formula	symmetry	system	theory	remark	result
amorphous Mg74Co26 oxide	-	-	ML-r2SCAN	a learned potential made the glass	static dielectric constant 11.2
orthorhombic Ni7Lu3B2	Imma	-	ML-r2SCAN	-	shear modulus 76 GPa
orthorhombic Y3O2F5	Pnma	-	ML-r2SCAN	-	hole mass 2.82 m_e
orthorhombic Tl5Ca6	Immm	(107) facet	ML-r2SCAN	-	work function 3.11 eV